ordered Ba$_{0.5}$Sr$_{0.5}$F$_{2}$ (I-42m, No. 121), at 300 K by ML-r2SCAN => κ$_{L}$ (isotopically pure) 3.7 W m⁻¹ K⁻¹
Sn(OH)Br (P42/nmc), (110) surface by ML-r2SCAN+rVV10 => IP 5.92 eV
amorphous Sb54In32B14 oxide by ML-r2SCAN+rVV10 (remark: a learned potential made the glass) => ρ 5.93 g cm⁻³
Sr$_{3}$Ga$_{2}$As$_{4}$ (strontium gallium arsenide) (C2/c, No. 15), (110) facet, from the bulk band edges by ML-HSE06 => IP 3.61 eV
Sr$_{2}$ZnHfS$_{5}$ (strontium zinc hafnium sulfide) (Cmc2$_{1}$, No. 36), (100) facet, from the bulk band edges by ML-r2SCAN => IP 5.26 eV
bilayer of FeAsSe$_{3}$ by ML-r2SCAN+rVV10 (remark: this method failed a lab check) => W$_{sep}$ 0.306 J/m2
Sn$_{7}$AsPdAu$_{7}$ (Cmcm, No. 63), (011) facet by ML-r2SCAN => work function φ 4.53 eV
interface of MgS$_{0.125}$Se$_{0.0625}$Te$_{0.8125}$ with Zn$_{x}$Cd$_{1-x}$Te (x = 0.5), (001) orientation, at the in-plane lattice constant of ZnTe by ML-HSE06 with spin–orbit coupling (remark: this method failed a lab check) => band offset CBM(Zn$_{0.5}$Cd$_{0.5}$Te) − CBM(MgS$_{0.125}$Se$_{0.0625}$Te$_{0.8125}$) -0.47 eV
RaHfO3 (Pnma), Cl on O's site by an ML model of the study of a defect (r2SCAN, against HSE06's band edges) (remark: further charges may be stable) => E$_{f}$(defect) at E$_{F}$ = (E$_{V}$ + E$_{C}$)/2 for the most favorable chemical potentials 1.17 eV
La2MnGaO6 (P21/c), (010) surface, from the bulk band edges by ML-HSE06 => IP 5.75 eV
Zr$_{58}$B$_{42}$ glass by ML-r2SCAN (remark: a learned potential made the glass) => ΔE$_{form}$ -0.35 eV/atom
interface of β-Al$_{0.25}$In$_{0.25}$Ga$_{1.5}$O$_{3}$ with β-(Al$_{x}$Ga$_{1-x}$)$_{2}$O$_{3}$ (x = 0.75), (010) orientation, at the in-plane lattice constant of β-Ga$_{2}$O$_{3}$ by an ML model of a dielectric-dependent hybrid with spin–orbit coupling (remark: this method failed a lab check) => band offset CBM(β-Al$_{1.5}$Ga$_{0.5}$O$_{3}$) − CBM(β-Al$_{0.25}$In$_{0.25}$Ga$_{1.5}$O$_{3}$) 1.47 eV
ordered Hg$_{0.25}$Mg$_{0.75}$Se (Pmn2$_{1}$, No. 31) by ML-r2SCAN+rVV10 => hole eff. mass 1.38 m_0
interface of Ge with Al$_{0.8125}$Ga$_{0.1875}$As$_{0.875}$P$_{0.125}$, (001) orientation, at the in-plane lattice constant of Ge by ML-HSE06 with spin–orbit coupling (remark: this method failed a lab check) => band offset VBM(Ge) − VBM(Al$_{0.8125}$Ga$_{0.1875}$As$_{0.875}$P$_{0.125}$) 1.13 eV
Ba$_{2}$OTe (P4/nmm, No. 129), (101) facet, from the bulk band edges by ML-r2SCAN+rVV10 => IP 4.49 eV
Ta6Mo3Pd5Pb2W15 (P4/nmm) by ML-HSE06 => estimated band gap 0.00 eV
amorphous Ti54Nb46 oxide by ML-r2SCAN+rVV10 (remark: a learned potential made the glass) => ρ 4.21 g cm⁻³
C6H22Cl4N2Sn (P-1) by ML-r2SCAN+rVV10 => formation enthalpy -0.42 eV/atom
Dy2Hf2O7 (Fd-3m) by ML-r2SCAN => static relative permittivity 36.1
K2Ba3Hg8Br3F21 (R3m) by ML-HSE06 => high-frequency dielectric constant ε$_{∞}$ 2.90
Mg$_{4}$Ta$_{2}$O$_{9}$ (magnesium tantalum oxide) (P-3c1, No. 165), interstitial H by an ML model of the study of a defect (r2SCAN, against HSE06's band edges) (remark: further charges may be stable) => E$_{f}$(defect) at E$_{F}$ = (E$_{V}$ + E$_{C}$)/2 for the most favorable chemical potentials 0.92 eV
CaCN$_{2}$(01-12) (R-3m)/Zr$_{2}$Se(100) (Pnnm) junction by ML-r2SCAN+rVV10 (remark: this method failed a lab check) => ideal work of separation 0.90 J/m2
Hf$_{2}$Se$_{5}$ (hafnium selenide) (Pmm2, No. 25) by ML-r2SCAN+rVV10 (remark: without LO-TO splitting) => highest-frequency Γ mode without LO–TO splitting 254 cm⁻¹
K$_{2}$Pd$_{3}$O$_{4}$ (potassium palladium oxide) (Fddd, No. 70), neutral vacant O site, O-rich by ML-r2SCAN+rVV10 => formation energy E$_{f}$ 2.94 eV
Li$_{2}$ZrF$_{6}$(10-10) (P-31m) grown on Ba$_{2}$BiSbO$_{6}$(10-11) (R-3) by ML-r2SCAN+rVV10 with HSE06 band edges => band offset VBM(Li$_{2}$ZrF$_{6}$) − VBM(Ba$_{2}$BiSbO$_{6}$) -5.81 eV
Hf$_{21}$Se$_{36}$S$_{43}$ glass by ML-r2SCAN (remark: a learned potential made the glass) => static k value 12.9
CaP(10-10) (P-62m) grown on Ag$_{2}$SeO$_{4}$(011) (Fddd) by ML-r2SCAN+rVV10 with HSE06 band edges => band offset VBM(CaP) − VBM(Ag$_{2}$SeO$_{4}$) 1.99 eV
MgRh$_{2}$O$_{4}$(100) (Fd-3m)/TaN(100) (Fm-3m) junction, lattice match 2 by ML-r2SCAN+rVV10 (remark: this method failed a lab check) => ideal work of separation 4.41 J/m2
71.8SiO$_{2}$-24.4La$_{2}$O$_{3}$-3.8B$_{2}$O$_{3}$ glass (mol%) by ML-r2SCAN+rVV10 (remark: a learned potential made the glass) => Young's modulus 71 GPa
HfZrCN (R3m) by ML-r2SCAN+rVV10 => estimated band gap 0.00 eV
Li$_{4}$BeCl$_{6}$ (lithium beryllium chloride) (Cc, No. 9), (010) facet by ML-r2SCAN => surface energy per unit area 0.22 J/m2
Ba$_{2}$TeSe$_{4}$S (Imma, No. 74) by ML-HSE06 => estimated band gap 0.23 eV